Furthermore, SrSn3 exhibits an ML-estimated Debye temperature Θ_D of 170 K.
Furthermore, RbScSe2 exhibits an ML-estimated Debye temperature Θ_D of 248 K.